Output of a DFT surrogate for materials that may not exist (not calculations).

monoclinic S3SiY [P2_1/c, No. 14], sulfur-site vacancy, Δμ at the growth limit of lowest defect ΔH_f | ML-r2SCAN with HSE06 band edges (remark: further charges may be stable) | formation energy with Fermi level in mid gap: 1.47 eV
orthorhombic Ga2InN3 [Cmc2_1, No. 36], rhodium atom occupying a gallium lattice site | an ML model of the study of a defect (r2SCAN, against HSE06's band edges) (remark: further charges may be stable) | defect's formation energy in mid-gap, under the growth that favours it: 4.59 eV
monoclinic NbO6RhZn2 [P2_1/c, No. 14], lithium atom occupying a zinc lattice site | an ML model of the study of a defect (r2SCAN, against HSE06's band edges, with one trapped carrier's self-interaction removed) (remark: further charges may be stable) | defect's formation energy in mid-gap, under the growth that favours it: -0.11 eV
orthorhombic CdSSe4Zn4 [Imm2, No. 44], carbon atom occupying a sulfur lattice site | an ML model of the study of a defect (r2SCAN, against HSE06's band edges, with one trapped carrier's self-interaction removed) (remark: further charges may be stable) | defect's formation energy in mid-gap, under the growth that favours it: 3.74 eV
Ga2CaTiO6 [P21/c], Ca on Ga's site, in the growth that favours it most | ML-r2SCAN with HSE06 band edges (remark: further charges may be stable) | formation energy with Fermi level in mid gap: 1.32 eV
tetragonal O10Sn3Sr4 [I4/mmm, No. 139], tin antisite on the strontium site | an ML model of the study of a defect (r2SCAN, against HSE06's band edges, with one trapped carrier's self-interaction removed) (remark: further charges may be stable) | defect's formation energy in mid-gap, under the growth that favours it: 0.67 eV
monoclinic Se2TeZn3 [Cc, No. 9], bromine atom occupying a selenium lattice site, Δμ at the growth limit of lowest defect ΔH_f | ML-r2SCAN+rVV10 with HSE06 band edges (remark: further charges may be stable) | formation energy with Fermi level in mid gap: 0.39 eV
Ca2SiO4 [P21/c], P on Si's site, in the growth that favours it most | ML-r2SCAN with HSE06 band edges (remark: further charges may be stable) | formation energy with Fermi level in mid gap: -0.28 eV